Estimates for ideal, clean interfaces

Q: What does ML-predicted r²SCAN+rVV10 give for the Cr₂AlC(0001)/YMg(110) interface?
A: The ideal work of separation (W_sep) is 3.35 J/m².

Q: What does ML-predicted r²SCAN+rVV10 give for the Pt₂Si(101)/Ir(111) interface?
A: The ideal work of separation (W_sep) is 3.41 J/m².